Machine-learning estimates for known or invented materials (not first-principles results):

Rb2YPuO6 (Fm-3m) | ML-r2SCAN+U | bulk modulus K: 115 GPa
Ge3RhPt2 (P4/mmm, tetragonal) | ML-r2SCAN | predicted bandgap: 0.0 eV